Rough figures, taken from calculations and perturbed at random.

Based on approximate r2SCAN+rVV10, the work of separation for I4/mmm Mn2Au(001) on P4/nmm WO3(001) (remark: this method failed a lab check: work of separation) is estimated at about 1.91 J/m².
Based on approximate r2SCAN meta-GGA, the upper bound on the migration barrier (within the (0 0 1) plane) for interstitial B (B_{i}) diffusion in orthorhombic NiSi (Pnma, orthorhombic) is estimated at about 1.4 eV.
For a system consisting of C on O's site next to a vacancy of O in β-Ga2O3 (C2/m), the approximate HSE06 hybrid DFT transition level above valence band (+2/0) is 3.07 eV.
Applied to C in place of Ge at the interface of GaAs on Ge(001) (1.55×10¹⁴ per cm²), approximate r2SCAN meta-GGA gives the energy relative to the main interface site (in place of Ge, in the seventh atomic layer of Ge) as 0.3 eV.
Turning to the P–Al complex (P_{Si}–Al_{Si}) in orthorhombic Si2N2O (Cmc2_1), the approximate HSE06 hybrid DFT metastable transition level below conduction band (0/-1) amounts to about 0.1 eV.
The entry for Bi in place of N at the interface of Al0.25Ga0.75N on GaN(0001) (2.85×10¹⁴ per cm²) records the approximate r2SCAN meta-GGA energy relative to the main interface site (in place of N, in the sixth atomic layer of GaN) as about 0.1 eV.
Here the binding energy (positive if they attract) (La_Hf(-1) + N_O(+1) → La_Hf–N_O(0)) for La on Hf's site next to N on O's site in HfZrO4 (Pc, an ordered alloy) is given by approximate PBE0 as about 0.6 eV.
Result for interstitial K (K_{i}) diffusion in hexagonal WSe2 (P6_3/mmc, bulk 2H, 1+ charge state) (remark: r2SCAN's barrier changed by -0.31 eV from the smaller supercell to the larger, so it may not be converged in the cell's size), approximate r2SCAN meta-GGA level, migration barrier (within the (0 0 1) plane): 2.13 eV.
Modelling the As_Si defect at film site 12 of Si/a-Ti0.33Si0.67 interface sample 1 (coordination environment: 4 Ti, 4 Si) with approximate HSE06+SOC, one finds that the segregation energy from the bulk is -0.6 eV.
Q: What is the approximate r2SCAN meta-GGA top of the highest hop in which the guest moves for Ta migration by the vacancy mechanism in TiC (Fm-3m, rock-salt, on Ti's site, paired with a vacancy of Ti) (remark: The search reached its limit of time before it had tried every likely hop, so a lower path is likelier than usual; The C atoms round a vacancy of Ti can bond to each other in many ways, of which a search meets only some)? A: 7.0 eV.
Method: approximate r2SCAN (VASP, relaxed); property: shift of the electron barrier; structure: substitutional P on Si site 1 of plane 5, with 4 Si nearest neighbors, in sample 17 of an amorphous Ti0.50Si0.50 contact to Si; value: about -1.03 eV.
For the binding energy (positive if they attract) (between neutral defects) for the C–Al complex (C_{O}–Al_{Zr}) in monoclinic ordered Hf0.5Zr0.5O2 (Pc, an ordered alloy), the approximate HSE06 hybrid DFT value is about 3.00 eV.
